compound & symmetry & case & method & remark & result \\
\hline
AgLa3GeS7 & P63 & - & ML-r2SCAN & - & hole mass 1.56 m_0 \\
monoclinic CrCd₂Ir₂F₁₆ & Pm & - & ML-HSE06 & - & electronic dielectric constant 2.67 \\
monoclinic InSc₃S₆ & P2₁/m & (102̄) surface, from the bulk band edges & ML-HSE06 & - & VBM depth below vacuum 6.62 eV \\
tetragonal La₂W₃O₁₂ & P4̄2₁m & - & ML-r2SCAN & - & optical dielectric constant calculated with r2SCAN 3.01 \\
paralstonite BaCa(CO₃)₂ & - & N substitutional on O (N(O)) & ML-HSE06 & further charges may be stable & (0/−1) CTL above the VBM 2.75 eV \\
orthorhombic YZrO₃ & Pnma & (001) surface & ML-r²SCAN+U & - & VBM depth below vacuum 3.54 eV \\
Zn4Ni6Ir & P-3 & neutral Ni vacancy, Ni-rich & ML-r2SCAN & - & formation enthalpy 0.82 eV \\
monolayer InSe on Zn(0001) & - & - & ML-r²SCAN+rVV10 & - & ideal work of separation (unrelaxed) 0.35 J m⁻² \\